Properties predicted by machine learning (not calculations):

Cu8Ir2Sn (Immm, No. 71) / ML-r²SCAN / lowest plasmon frequency: 15 eV
Sc5HfAl3 (P6_3/mcm, No. 193) / ML-r²SCAN / lowest plasmon frequency: 14 eV
Mg4Al9Pd8Rh (P63/mmc) / ML-r²SCAN / lowest plasmon frequency: 16 eV
MgCu3In7 (P3m1, No. 156) / ML-r²SCAN / lowest plasmon frequency: 12 eV
Sr3MoTe5 (P2_1/m, No. 11) / ML-r²SCAN / lowest plasmon frequency: 13 eV
Zr14Sc2PdRh7 (P4mm) / ML-r²SCAN / lowest plasmon frequency: 12 eV
FeNi12Sn8Rh3 (R-3) / ML-r²SCAN / lowest plasmon frequency: 16 eV
NbWNi6 (P4/mmm, No. 123) / ML-r²SCAN / lowest plasmon frequency: 14 eV
P4Ir3Pt4Rh3 (R3m) / ML-r2SCAN+rVV10 / lowest plasmon frequency: 22 eV
Ac3Cu4Si4 (I4/mmm, No. 139) / ML-r²SCAN / lowest plasmon frequency: 13 eV
Sr3OAl3In2 (P-62m, No. 189) / ML-r²SCAN / lowest plasmon frequency: 12 eV
PdPtAl3 (P3m1, No. 156) / ML-r²SCAN / lowest plasmon frequency: 18 eV
Mg4Al3In2Fe8Rh4 (Cc, No. 9) / ML-r²SCAN / lowest plasmon frequency: 16 eV
HfGeCuRu (F-43m, No. 216) / ML-r²SCAN / lowest plasmon frequency: 17 eV
Sr2IrPdN (P4/mmm) / ML-r²SCAN / lowest plasmon frequency: 9 eV
Ba3SrSi12IrAu3 (R-3, No. 148) / ML-r²SCAN / lowest plasmon frequency: 13 eV
BaAg2Zn2 (P4/nmm, No. 129) / ML-r²SCAN / lowest plasmon frequency: 8 eV
VMoCrMn (F-43m) / ML-r²SCAN / lowest plasmon frequency: 11 eV
Nb5RhPt4 (P4/mmm, No. 123) / ML-r²SCAN / lowest plasmon frequency: 13 eV
ZrGa2Al (I-4m2) / ML-r²SCAN / lowest plasmon frequency: 16 eV
Y23B3As3C4 (P2, No. 3) / ML-r²SCAN / lowest plasmon frequency: 14 eV
La2ScIr2 (P4/mbm, No. 127) / ML-r²SCAN / lowest plasmon frequency: 11 eV
Sc2HfAlN (P4/mmm, No. 123) / ML-r²SCAN / lowest plasmon frequency: 6 eV
YMn2Au2 (I4/mmm) / ML-r²SCAN / lowest plasmon frequency: 11 eV
Co6CuGa5 (Immm) / ML-r²SCAN / lowest plasmon frequency: 18 eV
BaFeSi (Cmcm) / ML-r2SCAN+rVV10 / lowest plasmon frequency: 11 eV
CaAgSi3 (I4mm) / ML-r²SCAN / lowest plasmon frequency: 15 eV
La2AgSn (Fm-3m, No. 225) / ML-r²SCAN / lowest plasmon frequency: 11 eV
Ba2AlSi (P2_1/m, No. 11) / ML-r²SCAN / lowest plasmon frequency: 10 eV
Y3Mg3PtCuGa (P-6, No. 174) / ML-r²SCAN / lowest plasmon frequency: 13 eV
Sc6Fe5Au (P2/m) / ML-r²SCAN / lowest plasmon frequency: 13 eV
Ti3IrO (Cmcm, No. 63) / ML-r²SCAN / lowest plasmon frequency: 12 eV